At the ML-r2SCAN level, RhCd$_3$Ca$_4$Rb$_6$F$_{24}$ (space group P$\bar{1}$, triclinic) shows a minimal lattice thermal conductivity (k$_{min}$) of 0.775 W m-1 K-1.